Surrogate-model predictions (not simulated directly).

With ML-r2SCAN+rVV10 with HSE06 band edges, we obtain for a LaRu2(100)/Gd3NbO7(010) Schottky contact (remark: this method failed a lab check; 4f levels left out) an n-type barrier height of 0.53 eV.
With ML-r2SCAN+rVV10 with HSE06 band edges, we obtain for BaB2Se6(001) on top of AlP(110) a valence band offset ΔEv (positive if lower in AlP) of 0.08 eV.
Calculations on the (001) surface of Y11SiNi2Se5S2 (C2/m) with ML-DFT (r2SCAN) yield a specific surface energy of 1.01 J/m2.
Calculations on Al16.5Si16.1Ta4.9O49.4N13.1 glass with an ML model of a learned potential yield a ρ of 3.53 g/cm³.
With ML-r2SCAN with HSE06 band edges, we obtain for AlGaN2(10-10) with a CaAg overlayer (remark: this method failed a lab check) an n-type barrier height of 1.95 eV.
With ML-DFT (r2SCAN), we obtain for α-Ga2O3(11-20) with a PtGa2 overlayer an interface energy E_int of 1.18 J/m2.
With ML-r2SCAN+rVV10, we obtain for Sr2La5Ge3PdO5 (P4/nmm) a plasma frequency of 2.22 eV.
With ML-r2SCAN with HSE06 band edges, we obtain for CdS(000-1) with a HfNi2Ga overlayer (remark: this method failed a lab check) an n-type barrier height of 0.39 eV.